Q: What does ML-r2SCAN+rVV10 give for the In$_{2}$Se$_{3}$(10-10)/Ta$_{2}$O$_{5}$(100) interface?
A: The interface dipole barrier is 0.19 eV.

Task: estimate the ML-r2SCAN+rVV10 result for SrInPt$_{2}$ [No. 63].
Answer: imaginary part of the interband dielectric function at 1.5 eV 18.9

Q: What does ML-r2SCAN+rVV10 give for Ag(001) in contact with Hf-ended HfB$_{2}$(0001) (remark: this method failed a lab check)?
A: The effective work of adhesion min(W$_{sep}$, 2γ_metal) is 2.60 J/m2.

Task: estimate the ML-r2SCAN result for Zn$_{2}$Pt$_{3}$O$_{8}$ [No. 166] (300 K).
Answer: Λ$_{median}$ of heat-carrying phonons 131 nm